Estimated by a model fitted to DFT

* GaP, interstitial sodium neighboring gallium-site calcium (Na_i–Ca_Ga): ML-predicted HSE06 hybrid DFT binding energy (positive if they attract) (between neutral defects) 2.76 eV
* α-SnO, oxygen self-interstitial neighboring tin-site lanthanum (O_i–La_Sn): ML-estimated HSE06 hybrid DFT (remark: shallow levels aren't counted) transition level above valence band (+1/-1) 0.28 eV
* bixbyite In2O3 (Ia-3, #206), interstitial aluminum diffusion, 1+ charge state: surrogate r2SCAN meta-GGA migration barrier 1.31 eV
* GaN, gallium-site hafnium neighboring gallium-site iron (Hf_Ga–Fe_Ga): ML-predicted HSE06 hybrid DFT (remark: shallow levels aren't counted) transition level above valence band (+1/0) 2.14 eV
* zinc-blende GaAs (F-43m), K on Ga's site next to Se on As's site: ML-estimated HSE06 hybrid DFT (remark: shallow levels aren't counted) transition level above valence band (0/-1) 0.29 eV
* monoclinic HfO2 (P21/c), C on Hf's site next to interstitial Cu: surrogate HSE06 hybrid DFT binding energy (positive if they attract) (C_Hf(+1) + Cu_i(+2) → C_Hf–Cu_i(+3)) 1.49 eV
* 2H-MoS2 (P63/mmc, #194), interstitial sodium neighboring sulfur-site phosphorus (Na_i–P_S): ML-estimated HSE06 hybrid DFT binding energy (positive if they attract) (Fermi level at the conduction band's bottom) 0.55 eV
* alpha-quartz SiO2, silicon-site yttrium neighboring oxygen-site fluorine (Y_Si–F_O): ML-estimated HSE06 hybrid DFT (remark: shallow levels aren't counted) transition level above valence band (+2/+1) 0.09 eV
* zinc-blende BN (F-43m, #216), interstitial ruthenium diffusion, 1+ charge state: ML-estimated r2SCAN meta-GGA migration barrier 1.64 eV
* CuAu-type In0.5Ga0.5As, gallium-site sodium neighboring gallium-site beryllium (Na_Ga–Be_Ga), ordered alloy phase: estimated HSE06 hybrid DFT binding energy (positive if they attract) (Be_Ga(-1) + Na_Ga(0) + h⁺ → Be_Ga–Na_Ga(0)) 0.37 eV
* 4H-SiC, carbon-site phosphorus neighboring carbon-site gallium (P_C–Ga_C): estimated HSE06 hybrid DFT binding energy (positive if they attract) (Ga_C(+1) + P_C(+1) → Ga_C–P_C(+2)) -0.16 eV
* ordered Hf0.5Zr0.5O2 (Pc, #7), interstitial manganese neighboring zirconium-site phosphorus (Mn_i–P_Zr), ordered alloy phase: surrogate HSE06 hybrid DFT binding energy (positive if they attract) (P_Zr(+1) + Mn_i(+3) → P_Zr–Mn_i(+4)) 1.11 eV
* beta-Si3N4 (P63/m, #176), silicon-site iron neighboring silicon-site boron (Fe_Si–B_Si): ML-estimated HSE06 hybrid DFT (remark: shallow levels aren't counted) transition level above valence band (-1/-2) 1.88 eV
* InGaZnO4 (P2/m), B on Zn's site next to Ca on Zn's site, an ordered alloy: ML-HSE06 hybrid DFT binding energy (positive if they attract) (between neutral defects) 0.29 eV
* rutile GeO2 (P42/mnm), Na on Ge's site next to W on Ge's site: ML-predicted HSE06 hybrid DFT binding energy (positive if they attract) (Na_Ge(-2) + W_Ge(+2) → Na_Ge–W_Ge(0)) 2.25 eV
* zircon-type HfSiO4 (I41/amd, #141), interstitial tantalum diffusion, 1+ charge state: ML-estimated r2SCAN meta-GGA migration barrier 0.7 eV
* Si, aluminum-vacancy complex (v_Si–Al_Si): ML-estimated HSE06 hybrid DFT binding energy (positive if they attract) (Fermi level at mid-gap) 1.2 eV
* ceria (CeO2), cerium-site rhenium neighboring cerium-site magnesium (Re_Ce–Mg_Ce): ML-HSE06 hybrid DFT (remark: shallow levels aren't counted) transition level above valence band (+3/+1) 0.8 eV
* MgO, diffusion of magnesium-site germanium via magnesium vacancies, neutral charge state: ML-predicted r2SCAN meta-GGA migration barrier 2.55 eV
* diamond (C), tellurium on a lattice site neighboring chlorine on a lattice site (Te_C–Cl_C): estimated HSE06 hybrid DFT binding energy (positive if they attract) (Cl_C(-1) + Te_C(0) → Cl_C–Te_C(-1)) 5.11 eV
* sapphire (Al2O3), aluminum-site iron neighboring aluminum-site calcium (Fe_Al–Ca_Al): ML-predicted HSE06 hybrid DFT binding energy (positive if they attract) (Ca_Al(-1) + Fe_Al(+1) → Ca_Al–Fe_Al(0)) 0.89 eV
* AlN, interstitial platinum diffusion, 2+ charge state: ML-HSE06 hybrid DFT migration barrier 1.74 eV
* beta-Ga2O3 (C2/m), As on O's site next to Y on Ga's site: estimated HSE06 hybrid DFT (remark: shallow levels aren't counted) transition level above valence band (0/-1) 2.75 eV
* GaSb, interstitial chromium neighboring gallium-site titanium (Cr_i–Ti_Ga): ML-predicted HSE06 hybrid DFT binding energy (positive if they attract) (between neutral defects) 0.33 eV